These calculated values have been blurred a little, so none is exact

According to approximate HSE06, a F atom occupying an O site in monoclinic HfO2 in P21/c has a transition level above valence band (0/-1) of 5.61 eV.
At the approximate HSE06 level, Al on Si's site next to B on C's site in 3C-SiC in F-43m (remark: at or just beyond a band edge in HSE06) shows a transition level above valence band (+1/0) of 0.02 eV.
According to approximate HSE06, the Mn_Ga-Sn_Ga complex in hexagonal GaN has a thermodynamic charge transition level (+2/+1) from the valence band of 0.01 eV.
At the approximate HSE06 level, the N vacancy beside Sc in place of one Al atom in 2H-AlN shows a thermodynamic 0/-1 level above the valence band of 4.81 eV.
According to approximate HSE06, a complex of Ti occupying one Si site and Si on the N sublattice at nearest-neighbour separation in beta-Si3N4 has a 0/-2 level, VBM-referenced of 4 eV.
According to approximate HSE06, a vacancy on the O sublattice immediately neighbouring N at a site normally held by O in alpha-Al2O3 in R-3c has a (+3/+2) level measured from the valence band maximum of 0.67 eV.
At the approximate HSE06 level, Ti on Zr's site next to interstitial O in monoclinic ZrO2 shows a E(+1/0) − E_VBM of 1.12 eV.
According to approximate HSE06, a V_As vacancy in zinc-blende GaAs in F-43m (remark: v_As can rearrange into a lower defect) has an energy of the +1/-1 transition above the valence band top of 0.72 eV.